Learned estimates of DFT results for real and hypothetical materials (not first-principles results).

formula & symmetry & case & method & remark & result \\
\hline
Ca₂SnO₄(010) (Pbam)/SrN₂O₆(100) (Pa3̄) heterostructure & - & - & ML-r2SCAN+rVV10 with HSE06 band edges & - & conduction offset (film less substrate) 0.3 eV \\
Sr₂Ca₄InSb₁₂Pd₉O₂ & No. 119 & - & ML-r2SCAN & - & unscreened plasma energy of free electrons 2.9 eV \\
SrBe2Sb2 & P-3m1 & (10-12) surface, from the bulk band edges & ML-r2SCAN+rVV10 & - & electron affinity 3.2 eV \\
BeSiB₂N₄ & No. 7 & - & ML-r2SCAN & - & hole density of states mass 2.0 m_e \\
SmYC₆N₁₀ & No. 62 & - & ML-r2SCAN+rVV10 & - & volume 14 Å³/atom \\
LaPtGa₂ & No. 63 & - & ML-r2SCAN & - & reflectance (650 nm) 55 % \\
KZr3Cl9 & P-31m & - & ML-r2SCAN+U and PBEsol+U & - & refractive index 2.1 \\
La2(SO3)3 & P63/m & - & ML-r2SCAN shifted to the HSE06 gap & - & birefringence at 589 nm 0.07 \\
yttrium cyanamide & No. 167 & at 300 K & ML-r2SCAN & - & lattice thermal conductivity 2.9 W/(m K) \\
RuUO₆ & No. 14 & at 300 K & ML-r2SCAN & - & lattice thermal conductivity 5 W/(m K) \\
YTa2MoO8 & P2/c & - & ML-r2SCAN+U & - & density 7.6 g/cm³ \\
BaAu₂InGe & No. 75 & - & ML-r2SCAN & - & Young's modulus 62 GPa \\
Li₂WSe₄ & No. 121 & - & ML-r2SCAN+rVV10 shifted to the HSE06 gap & - & estimated onset above band gap 0.34 eV \\
Na5Li5Te2Se2S & P-1 & - & ML-r2SCAN+rVV10 & - & distance to the next valence band 0.02 eV \\
Bi2MgS4 & Pnma & - & ML-r2SCAN and r2SCAN+rVV10 & - & ionic permittivity 30 \\
Nd(0001) (P6₃/mmc) contact to InAs(110) (F4̄3m), lattice match 2 & - & - & ML-r2SCAN+rVV10 with HSE06 band edges & this method failed a lab check; 4f levels left out & hole barrier 0.7 eV \\